# Machine-learning estimates for real and hypothetical materials

1. tetragonal LaZrIr₂Al (space group I-4m2): ML-r²SCAN reflectivity (450 nm) 50 %